Calculated results with some random noise added

α-Al2O3, Si_Al-V_Al complex / approximate HSE06 (remark: Si_Al–v_Al can rearrange into a lower defect; v_Al can rearrange into a lower defect) / binding energy (positive if they attract) (between neutral defects): 7.02 eV
wurtzite GaN, Ge_Ga-Zn_Ga complex / approximate HSE06 / binding energy for all-neutral constituents: 3.46 eV
4H-SiC in P63mc, Al occupying one Si site directly beside one B atom in place of a host C atom / approximate HSE06 / binding energy associated with Al_Si(-1) + B_C(-1) → Al_Si–B_C(-2): -0.65 eV
2H-AlN, one O atom in place of a host N atom as a nearest neighbour of Ga on the Al sublattice / approximate HSE06 / binding energy (positive if they attract) (Ga_Al(0) + O_N(+1) → Ga_Al–O_N(+1)): -0.16 eV